# A fitted model's guesses for possibly hypothetical materials (not first-principles results)

compound & symmetry & case & method & remark & result \\
\hline
titanium & P6$_3$/mmc & isolated S impurity & ML-r2SCAN & - & solution energy relative to the elemental solute -1.33 eV \\
In$_{0.375}$Al$_{0.25}$Ga$_{0.375}$P/In$_{0.0625}$Ga$_{0.9375}$As$_{0.8125}$P$_{0.1875}$ heterojunction, strained to GaAs (110) & - & - & ML-HSE06 + SOC & this method failed a lab check & CBM of In$_{0.0625}$Ga$_{0.9375}$As$_{0.8125}$P$_{0.1875}$ relative to In$_{0.375}$Al$_{0.25}$Ga$_{0.375}$P -0.27 eV \\
Ca$_4$Hf$_2$Te$_9$O$_3$ & Pbam & - & ML-HSE06 & - & estimated energy band gap 0.70 eV \\
Sr$_{15}$Ga$_{15}$Au$_{24}$Se$_{16}$ & C2/m & - & ML-r2SCAN & - & estimated energy band gap 0.00 eV \\
glassy Zr$_{0.41}$Ge$_{0.3}$Sn$_{0.29}$O$_x$ & - & - & ML-r2SCAN & a learned potential made the glass & low-frequency dielectric constant 15.0 \\
As(0001)/1L-GaS junction & - & - & ML-r2SCAN+rVV10 with HSE06 band edges & this method failed a lab check & E$_c$ − E$_F$ at the interface 0.76 eV \\
Nb$_6$GeSb & Pm$\bar{3}$ & - & ML-r2SCAN & - & G 72 GPa \\
CaZnSn6Cl16 & P-1 & - & ML-r2SCAN+rVV10 & - & effective mass of a hole (m*$_h$) 2.94 m_e \\
CaPb$_3$/Ge(111) contact & - & - & ML-r2SCAN with HSE06 band edges & this method failed a lab check & E$_c$ − E$_F$ at the interface 0.48 eV \\
NiAl(110)/RbSmO$_2$(0001) & - & - & ML-r2SCAN+rVV10 & this method failed a lab check & work of interfacial separation 0.39 J/m2 \\
Be$_2$Ge$_2$SbAs$_3$ & C2 & - & ML-r2SCAN & - & E$_{form}$ -0.16 eV atom⁻¹ \\
Ca$_4$Mo$_3$O$_{10}$ & I4/mmm & - & ML-r2SCAN & - & estimated energy band gap 0.00 eV \\
SrTa$_4$O$_6$ & P4/mmm & (101) surface & ML-r2SCAN & - & workfunction 3.02 eV \\
amorphous Se32Sn6Te62 & - & - & ML-r2SCAN+rVV10 & a learned potential made the glass & energy of formation ΔE$_f$ 0.06 eV atom⁻¹ \\
Hf$_2$Te(001) on top of MgS(100) & - & - & ML-r2SCAN+rVV10 with HSE06 band edges & this method failed a lab check & E$_c$ − E$_F$ at the interface 0.93 eV \\
Ce3PuO4Cl4 & P4mm & - & ML-r2SCAN+U & - & E$_{form}$ -3.40 eV atom⁻¹ \\
Ag$_2$InBSe$_4$ & I$\bar{4}$ & silver monovacancy, in the growth environment that most promotes this defect & ML-r2SCAN with HSE06 band edges & further charges may be stable & defect formation energy E^f for a mid-gap Fermi level 0.01 eV \\
Ba2Sr5Ca4 & C2/m & - & ML-r2SCAN & - & estimated energy band gap 0.00 eV \\
amorphous In35S65 & - & - & ML-r2SCAN+rVV10 & a learned potential made the glass & modulus of elasticity in tension 38.1 GPa \\
LaAg2ZnSn2 & Pmc21 & - & ML-r2SCAN & - & estimated energy band gap 0.00 eV \\
largely disordered Tl$_3$Ti/amorphous SiO$_2$ & - & - & ML-r2SCAN & a learned potential made the glass; this method failed a lab check & EWF 3.73 eV \\
Pm-3m CuAu3(111) on R-3m NaTmS2(0001) & - & - & ML-r2SCAN+rVV10 with HSE06 band edges & this method failed a lab check; 4f levels left out & E$_c$ − E$_F$ at the interface 2.84 eV \\
Ruddlesden–Popper Ba$_3$Sn$_2$O$_7$ & - & neutral oxygen monovacancy, O-rich chemical potentials & ML-r2SCAN & - & E$_{form}$ 4.47 eV \\
glassy silicon yttrium oxynitride (Si$_{0.82}$Y$_{0.18}$O$_{1.461}$N$_{0.299}$) & - & - & ML-r2SCAN & a learned potential made the glass & per-atom formation energy -2.69 eV atom⁻¹ \\
CaSi2 on AlN(10-10) & - & - & ML-r2SCAN with HSE06 band edges & this method failed a lab check & E$_c$ − E$_F$ at the interface 2.21 eV \\
BaNbS$_3$ & P6$_3$/mmc & (10$\bar{1}$1) surface & ML-r2SCAN & - & H adsorption energy (r2SCAN) -0.03 eV \\
Pt2Si on ZnSe(110) & - & - & ML-r2SCAN & - & interface energy per unit area 1.25 J/m2 \\
K3SmAs2S8 & C2/c & - & ML-HSE06 & 4f levels left out & estimated energy band gap 2.75 eV \\
BaNF & P4/n & (100) surface, from the bulk band edges & ML-r2SCAN & - & E$_{vac}$ − E$_{VBM}$ 2.80 eV \\
Cu$_2$TeSe$_3$ & Cc & (31$\bar{1}$) surface, from the bulk band edges & ML-HSE06 & - & E$_{vac}$ − E$_{VBM}$ 5.44 eV \\
LiCu$_3$Ga$_3$ & R3m & (0001) surface & ML-r2SCAN & - & surface formation energy 0.85 J/m2 \\
InGaP (In fraction 0.9375)/InAsP (P fraction 0.5625) heterojunction, strained to InP (001) & - & - & ML-HSE06 + SOC & this method failed a lab check & CBM of InAs$_{0.4375}$P$_{0.5625}$ relative to In$_{0.9375}$Ga$_{0.0625}$P -0.21 eV \\